Crystal & Method & Remark & Work of separation W$_{sep}$ [J m⁻²] \\
\hline
Si$_2$CN$_4$(100) [Aea2]/GeTe(100) [Fm$\bar{3}$m] stack & ML-r2SCAN+rVV10 & this method failed a lab check & 0.70 \\